Crystal  Symmetry  Functional  Enthalpy of formation [eV per atom]
triclinic Sc$_3$PS$_3$  P-1  ML-r2SCAN+rVV10  -2.0
monoclinic TaNbTl$_2$PbO$_7$  C2/m  ML-r2SCAN+rVV10  -2.2
cubic La$_9$Sc$_{16}$In$_2$Fe$_{24}$Au  Pm-3m  ML-DFT (r2SCAN)  0.0
monoclinic Sr$_3$MoO$_6$  P2$_1$/c  ML-hybrid DFT (HSE06)  -2.6
monoclinic K$_2$LiInAs$_2$  Cc  ML-r2SCAN+rVV10  -0.7
orthorhombic Sn$_{16}$O$_{31}$  Amm2  ML-r2SCAN+U  -1.9
rhombohedral LiCrTe$_2$  R3m  ML-r2SCAN+rVV10  -0.7
orthorhombic yttrium metaborate  Cccm  ML-r2SCAN+rVV10  -3.0